Estimates, from a fitted model

compound | ML-estimated energy gap [electron-volts]
Ge2PbSe4 | 1.35
CdNa$_{2}$S$_{2}$ | 2.85
Cu2Zn0.3Ba0.7SnTe4 | 0.74
Ag6PSe5Cl | 1.59
CrS$_{3}$ | 1.09
Ni$_{0.95}$Nb$_{0.05}$O | 3.66
InGaHgS$_{4}$ | 2.60
AgGaGe$_{0.95}$Si$_{0.05}$Te$_{4}$ | 0.88
RbBaSbSe3 | 1.86
CsDyZn$_{0.7}$Ba$_{0.3}$S$_{3}$ | 3.20
PdC10SF10 | 3.12
ZnSc$_{2}$S$_{2.95}$Se$_{1.05}$ | 1.86
Gd$_{4}$TeBr$_{2}$O$_{7}$ | 3.95
Y$_{0.01}$Ti$_{0.99}$O$_{2}$ | 3.20
TeMo$_{3}$S$_{7}$I$_{6}$ | 1.27
Sr$_{2}$GaSbO$_{6}$ | 4.03
NaLiO | 4.94
BiI$_{0.6}$Cl$_{0.4}$O | 1.91
GdAgZnP$_{1.8}$Ge$_{0.2}$ | 0.89
B$_{2}$WO$_{6}$ | 3.57
Na$_{0.6}$Li$_{0.4}$F | 11.49
RbCl0.9F0.1 | 8.20
Lu$_{2}$ZnS$_{4}$ | 2.75
B0.95In0.05As | 1.76
Pr$_{2}$Se$_{4}$O$_{11}$ | 4.43
Rb$_{6}$TbBi$_{2}$Br$_{15}$ | 2.76
Zn$_{2}$TeSe | 2.23
LiLu3Fe2O8 | 2.12
MnGa$_{2}$Se$_{3}$S | 2.80
O$_{0.3}$S$_{0.7}$ | 2.86
YCrSiO$_{5}$ | 3.61
RbGe$_{5}$BO$_{12}$ | 4.81